{"formula": "Mn3NiO8", "sg": "R-3m, no. 166", "xc": "ML-r²SCAN+U+rVV10", "vibrational free energy at 1000 K [meV/atom]": -138}
{"formula": "In4SrBa3As4O4", "sg": "P2/c, no. 13", "xc": "ML-r²SCAN", "vibrational free energy at 1000 K [meV/atom]": -414}
{"formula": "SrCs2SiO4", "sg": "P21/m, no. 11", "xc": "ML-r²SCAN", "vibrational free energy at 1000 K [meV/atom]": -322}
{"formula": "Al2Ba3SiGe2B4O18", "sg": "Fd-3, no. 203", "xc": "ML-r²SCAN", "vibrational free energy at 1000 K [meV/atom]": -135}
{"formula": "RuInV3Lu2O14", "sg": "P-1, no. 2", "xc": "ML-r²SCAN", "vibrational free energy at 1000 K [meV/atom]": -214}
{"formula": "GdY7O12", "sg": "I212121", "xc": "ML-r²SCAN", "vibrational free energy at 1000 K [meV/atom]": -234}
{"formula": "CrCuTlF6", "sg": "C2/c, no. 15", "xc": "ML-r²SCAN+U", "vibrational free energy at 1000 K [meV/atom]": -335}
{"formula": "ZnRuLa2O6", "sg": "R-3, no. 148", "xc": "ML-r²SCAN+U", "vibrational free energy at 1000 K [meV/atom]": -273}
{"formula": "lithium metagermanate", "sg": "C2/c, no. 15", "xc": "ML-r²SCAN", "vibrational free energy at 1000 K [meV/atom]": -159}
{"formula": "CsP4N7", "sg": "Pnma, no. 62", "xc": "ML-r²SCAN", "vibrational free energy at 1000 K [meV/atom]": -98}
{"formula": "V3Sr5S12Br", "sg": "P63/m, no. 176", "xc": "ML-r²SCAN", "vibrational free energy at 1000 K [meV/atom]": -382}
{"formula": "lanthanum copper oxysulfide", "sg": "P4/nmm, no. 129", "xc": "ML-r²SCAN", "vibrational free energy at 1000 K [meV/atom]": -369}
{"formula": "Rh4Ru3Ag3TaO16", "sg": "P-1, no. 2", "xc": "ML-r²SCAN", "vibrational free energy at 1000 K [meV/atom]": -219}
{"formula": "CuNi2(TaO4)2", "sg": "P-1", "xc": "ML-r²SCAN", "vibrational free energy at 1000 K [meV/atom]": -214}
{"formula": "ZnBaPF", "sg": "P4/nmm, no. 129", "xc": "ML-r²SCAN", "vibrational free energy at 1000 K [meV/atom]": -388}
{"formula": "Fr3GeF7", "sg": "C2", "xc": "ML-r²SCAN", "vibrational free energy at 1000 K [meV/atom]": -403}
{"formula": "HgBeSe2", "sg": "Pna21", "xc": "ML-r²SCAN+rVV10", "vibrational free energy at 1000 K [meV/atom]": -404}
{"formula": "Na2NiF5", "sg": "C2/c", "xc": "ML-r²SCAN+U", "vibrational free energy at 1000 K [meV/atom]": -287}
{"formula": "Ag2NiPdSe4", "sg": "P2/m", "xc": "ML-r²SCAN+U", "vibrational free energy at 1000 K [meV/atom]": -465}
{"formula": "PbTe2O5", "sg": "P42/nbc, no. 133", "xc": "ML-r²SCAN+U", "vibrational free energy at 1000 K [meV/atom]": -307}
{"formula": "In2TlP3S12", "sg": "C2, no. 5", "xc": "ML-r²SCAN", "vibrational free energy at 1000 K [meV/atom]": -349}
{"formula": "Ga4Te2SeS2O", "sg": "I41md", "xc": "ML-r²SCAN+rVV10", "vibrational free energy at 1000 K [meV/atom]": -384}
{"formula": "Ca4BaS5", "sg": "Immm, no. 71", "xc": "ML-r²SCAN+rVV10", "vibrational free energy at 1000 K [meV/atom]": -363}
{"formula": "Ni9Ge2PdO18", "sg": "C2/m", "xc": "ML-r²SCAN+U", "vibrational free energy at 1000 K [meV/atom]": -171}
{"formula": "PtCa4O6", "sg": "R-3c, no. 167", "xc": "ML-r²SCAN+U", "vibrational free energy at 1000 K [meV/atom]": -237}
{"formula": "Ba2CoSe2O6Br2", "sg": "Pnnm, no. 58", "xc": "ML-r²SCAN+U", "vibrational free energy at 1000 K [meV/atom]": -334}
{"formula": "AcNaTe2", "sg": "Pnma, no. 62", "xc": "ML-r²SCAN", "vibrational free energy at 1000 K [meV/atom]": -547}
{"formula": "In3Zn3La3Ba3O13F4", "sg": "P-1, no. 2", "xc": "ML-r²SCAN", "vibrational free energy at 1000 K [meV/atom]": -305}
{"formula": "InCa3As3", "sg": "Cm, no. 8", "xc": "ML-r²SCAN", "vibrational free energy at 1000 K [meV/atom]": -430}
{"formula": "CeRaS3", "sg": "Pnma, no. 62", "xc": "ML-r²SCAN+rVV10", "vibrational free energy at 1000 K [meV/atom]": -442}
{"formula": "WScO4", "sg": "P21/c, no. 14", "xc": "ML-r²SCAN+U", "vibrational free energy at 1000 K [meV/atom]": -199}
{"formula": "Zr4MgO8", "sg": "P-1, no. 2", "xc": "ML-r²SCAN+U", "vibrational free energy at 1000 K [meV/atom]": -207}